Machine-learning estimates, not calculations

1. monoclinic Ga2O3 (100) covered by Sr2Nb5O9 (001): estimated r2SCAN+rVV10 (remark: this method failed a lab check: work of separation) interfacial work of separation 1.64 J m⁻²
2. RbSmSe2 (10-14) covered by AlTi4N3 (0001): estimated r2SCAN+rVV10 (remark: this method failed a lab check: work of separation) interfacial work of separation 1.78 J m⁻²
3. BaSe3 (100) covered by Sb (0001): estimated r2SCAN+rVV10 (remark: this method failed a lab check: work of separation) interfacial work of separation 0.44 J m⁻²
4. BeTe (110) covered by Pd3B (001): estimated r2SCAN+rVV10 (remark: this method failed a lab check: work of separation) interfacial work of separation 1.36 J m⁻²
5. Cmcm YSi(111) on P212121 Ag2GeO3(001): estimated r2SCAN+rVV10 (remark: this method failed a lab check: work of separation) interfacial work of separation 2.45 J m⁻²
6. Pa-3 PdAs2(111) on P63/mmc C(0001): estimated r2SCAN+rVV10 interfacial work of separation 0.47 J m⁻²
7. Si (100) covered by LaPd3 (100): estimated r2SCAN+rVV10 (remark: this method failed a lab check: work of separation) interfacial work of separation 3.49 J m⁻²
8. corundum-structured Ga2O3 (11−20)/Ir (111) interface: estimated r2SCAN+rVV10 (remark: this method failed a lab check: a work of adhesion's change between two substrates) interfacial work of separation 1.85 J m⁻²
9. LiTa3O8 (110) covered by Hf (10-10): estimated r2SCAN+rVV10 (remark: this method failed a lab check: work of separation) interfacial work of separation 2.73 J m⁻²
10. Pm-3m TmIn3(110) on Pnma SrTa2O6(100): estimated r2SCAN+rVV10 (remark: this method failed a lab check: work of separation) interfacial work of separation 1.22 J m⁻²
11. Ba3GeO (010) covered by Ta (100): estimated r2SCAN+rVV10 (remark: this method failed a lab check: work of separation) interfacial work of separation 1.25 J m⁻²
12. RuSe2 (100) covered by BaNbO3 (100): estimated r2SCAN+rVV10 (remark: this method failed a lab check: work of separation) interfacial work of separation 1.63 J m⁻²
13. V-terminated V3Si (001)/CuAu (101) interface: estimated r2SCAN+rVV10 (remark: this method has passed no lab check, and failed one on pairs that react) interfacial work of separation 3.15 J m⁻²
14. NbN (001)/V (110) interface: estimated r2SCAN+rVV10 (remark: this method has passed no lab check, and failed one on pairs that react) interfacial work of separation 3.7 J m⁻²
15. CuAl (11-2) covered by Ni (110): estimated r2SCAN+rVV10 interfacial work of separation 4.31 J m⁻²
16. TaN (11-20) [P-62m] covered by TiIr3 (111): estimated r2SCAN+rVV10 interfacial work of separation 3.11 J m⁻²
17. Ni (111) covered by Hf2Ge (112): estimated r2SCAN+rVV10 interfacial work of separation 3.89 J m⁻²
18. ScNiBi (110) covered by CuInTe2 (110): estimated r2SCAN+rVV10 interfacial work of separation 1.68 J m⁻²
19. TaSi2 (0001)/Pt3Sn (111) interface: estimated r2SCAN+rVV10 (remark: this method has passed no lab check, and failed one on pairs that react) interfacial work of separation 3.86 J m⁻²
20. CuCrO2 (1-102) covered by La2O2S (0001): estimated r2SCAN+rVV10 interfacial work of separation 1.24 J m⁻²
21. ZnAs (010) covered by Pt (111): estimated r2SCAN+rVV10 (remark: this method failed a lab check: work of separation) interfacial work of separation 2.71 J m⁻²
22. I-42d CuGaS2(101) on F-43m ZnS(110): estimated r2SCAN+rVV10 interfacial work of separation 0.47 J m⁻²
23. TlF (100) covered by ScAl3N4 (010) [wurtzite (11-20)]: estimated r2SCAN+rVV10 interfacial work of separation 0.73 J m⁻²
24. KBr (110)/Pb (111) interface: estimated r2SCAN+rVV10 (remark: this method failed a lab check: a work of adhesion's change between two substrates) interfacial work of separation 0.3 J m⁻²